Machine-learning estimates, not calculations

Crystal, Space group, System, Functional, Binding energy associated with In_Ge(-1) + Cu_i(+1) → In_Ge–Cu_i(0) [eV]
diamond-cubic Ge, Fd-3m, In_Ge-Cu_i complex, ML-estimated HSE06, 0.37